Machine-learning estimates for materials that may not exist (not simulated directly):

crystal; symmetry; method; remark; result
Sr8Mg4Te3WO24; No. 71; ML-HSE06 hybrid DFT; -; high-frequency relative permittivity 3.6
glassy Ta2O5–K2O (52 mol% Ta2O5, 48 mol% K2O); -; ML-r²SCAN+rVV10; a learned potential made the glass; formation energy relative to the pure elements -2.8 eV per atom